Estimates for ideal, clean interfaces

FeRh (110) deposited on CuAl (001) was studied in ML-estimated r2SCAN+rVV10, where its work of interfacial separation equals 3.09 J/m2.